Approximate values from a learned model for possibly hypothetical materials (not calculations).

YIn3/In2AsP (001) / ML-r2SCAN with HSE06 band edges (remark: this method failed a lab check) / Schottky barrier to the conduction band -0.38 eV
Pt7Cu/GaAs (001) / ML-r2SCAN with HSE06 band edges (remark: this method failed a lab check) / Schottky barrier to the conduction band 0.70 eV
MoIr3/ZnTe (001) / ML-r2SCAN with HSE06 band edges (remark: this method failed a lab check) / Schottky barrier to the conduction band 1.54 eV
ScCu2Ga on 4H-SiC(000-1) / ML-r2SCAN with HSE06 band edges (remark: this method failed a lab check) / Schottky barrier to the conduction band 1.16 eV
ScB12/InP (001) / ML-r2SCAN with HSE06 band edges (remark: this method failed a lab check) / Schottky barrier to the conduction band 0.13 eV
ScGa/O-terminated diamond (001) / ML-r2SCAN with HSE06 band edges (remark: this method failed a lab check) / Schottky barrier to the conduction band 3.37 eV
YTe/ZnO (10-10) / ML-r2SCAN with HSE06 band edges (remark: this method failed a lab check) / Schottky barrier to the conduction band -0.16 eV
PtSn2/InP (001) / ML-r2SCAN with HSE06 band edges (remark: this method failed a lab check) / Schottky barrier to the conduction band 0.45 eV